Learned estimates of DFT results for real and hypothetical materials (not calculations)

compound  space group  theory  E [GPa]
Ag2Au2Zn  Cmc21, orthorhombic  ML-DFT-r2SCAN  75
LaPdGa5  P4/mmm, tetragonal  ML-DFT-r2SCAN  109
Ba2MgRu2O7  P-421m, tetragonal  ML-DFT-r2SCAN  136
ZrMo2O6  Pnma, orthorhombic  ML-r2SCAN+U  269